A fitted model's guesses.

tetragonal Zn2GeO3 (P4/nmm)
functional: ML-r²SCAN
predicted band gap: 1.63 eV

orthorhombic Zn2Cu7P4 (zinc copper phosphide) (Pmn2_1)
functional: ML-r²SCAN
predicted band gap: 0.00 eV

Th3Zr3Ni2O6 (P-42m)
functional: ML-r²SCAN
predicted band gap: 0.00 eV

monoclinic Mn2CrSe3 (manganese chromium selenide) (P2_1/m)
functional: ML-r2SCAN+rVV10
predicted band gap: 0.17 eV